Machine-learning estimates for possibly hypothetical materials (not first-principles results).

Rb2TiAs2 in Ibam by ML-r2SCAN+rVV10 (remark: without LO-TO splitting) => highest zone-center phonon 350 cm-1